A fitted model's guesses for real and hypothetical materials (not first-principles results):

ML-r²SCAN+rVV10 with HSE06 band edges run on LiCdAs (F-43m), As on Li's site (remark: further charges may be stable) finished: transition level above valence band (+1/0) = 0.5 eV
ML-r²SCAN with HSE06 band edges run on ordered Ge0.25Si0.75 (P-4m2, no. 115), gadolinium-on-germanium substitution (remark: further charges may be stable; 4f levels left out) finished: transition level above valence band (+1/0) = 0.1 eV
ML-hybrid DFT (HSE06) run on GaInTe4Tl2 (I-42m, no. 121), thallium vacancy defect (remark: further charges may be stable) finished: transition level above valence band (+1/0) = 0.0 eV
ML-hybrid DFT (HSE06) run on Na3AgO2 (Ibam), Mg on Na's site (remark: further charges may be stable) finished: transition level above valence band (+1/0) = 2.1 eV